Surrogate-model predictions

When LaSn3 (110) (Pm-3m) on FeCo (110) (Pm-3m) is calculated with ML-predicted r2SCAN+rVV10, the W_sep is 2.65 J/m2.

When Bi2Te3 (0001) (R-3m) on RuTe2 (111) (Pa-3) is calculated with ML-predicted r2SCAN+rVV10, the W_sep is 0.43 J/m2.

We ran ML-predicted r2SCAN+rVV10 on the interface between Pd (111) and Mo2N (001) (remark: this method has passed no lab check, and failed one on pairs that react) and found that its W_sep is 3.77 J/m2.

We ran ML-predicted r2SCAN+rVV10 on Fm-3m Co2FeAl(111) on Pnma YF3(101) (remark: this method failed a lab check: work of separation) and found that its W_sep is 0.67 J/m2.